Surrogate-model predictions

- ZrRu(110) with a Mo(110) overlayer: estimated r2SCAN+rVV10 work of separation 5.33 J/m²